compound  functional  remark  work of separation [J/m²]
Pnna BiTaO4(110) on R-3m RbNdS2(0001)  ML-r2SCAN+rVV10  this method failed a lab check  0.5
YB4(110)/ScB2(10-11) interface  ML-r2SCAN+rVV10  this method failed a lab check  3.5
I-42m Cu2CdSiTe4(110) on F-43m CuI(110)  ML-r2SCAN+rVV10  this method failed a lab check  0.4
TbHg(100)/AlN(11-20) interface  ML-r2SCAN+rVV10  this method failed a lab check  2.4
Pr2O2S(0001)/HfS2(0001) interface  ML-r2SCAN+rVV10  this method failed a lab check  0.4
I4/mmm BaO2(001) on P-3m1 HfSe2(0001)  ML-r2SCAN+rVV10  this method failed a lab check  0.4
RuB2(001)/LiTaO3(11-20) interface  ML-r2SCAN+rVV10  this method failed a lab check  1.8
RuB2(100)/SnO2(100) interface  ML-r2SCAN+rVV10  this method failed a lab check  2.5
P21/m HfTe3(001) on Fd-3m MgAl2O4(111)  ML-r2SCAN+rVV10  this method failed a lab check  0.8
Pm-3m ThTe(110) on P-3m1 Ba5Ta4O15(0001)  ML-r2SCAN+rVV10  this method failed a lab check  1.5
Cs(110)/Zr3GeO8(001) interface  ML-r2SCAN+rVV10  this method failed a lab check  0.6
LiZn(111)/ε-GaSe(0001) interface  ML-r2SCAN+rVV10  this method failed a lab check  0.4